Surrogate-model predictions for known or invented materials (not first-principles results):

Formula  Space group  System  Method  Defect formation energy E_form of a closely spaced antisite pair [eV]
Zn3CdS4  I-42m  Cd and Zn on each other's sites, charge: 0  ML-r²SCAN  -0.02
Ba3Pd4As4  Immm  As and Pd on each other's sites, charge: 0  ML-r²SCAN  0.91
C10H22N4O8  P1  H_N + N_H antisite pair, charge: 0  ML-r²SCAN  0.98
Hf4AuSn  P4/mcc  Au and Hf on each other's sites, charge: 0  ML-r²SCAN  1.68
Fe6AlSi  P4/mmm  Fe_Al + Al_Fe antisite pair, charge: 0  ML-r²SCAN  0.13
Mg5Ti9Ga2Rh4  P-6m2  Mg_Ti + Ti_Mg antisite pair, charge: 0  ML-r²SCAN  0.20
BeZn7Te8  F-43m  Zn_Be + Be_Zn antisite pair, charge: 0  ML-r2SCAN+rVV10  -0.05
Ta7Si  Pmmm  Si_Ta + Ta_Si antisite pair, charge: 0  ML-r²SCAN  0.43
ScFe12  I4/mmm  Sc_Fe + Fe_Sc antisite pair, charge: 0  ML-r²SCAN  1.35
Ca(OLi)2  P-3m1  Li and O on each other's sites, charge: 0  ML-r2SCAN+rVV10  7.40
SrNi2Ge2  I4/mmm  Ge_Ni + Ni_Ge antisite pair, charge: 0  ML-r²SCAN  1.75
VRh4Zn2Ge  P4/mmm  V–Ge antisite pair, charge: 0  ML-r²SCAN  0.35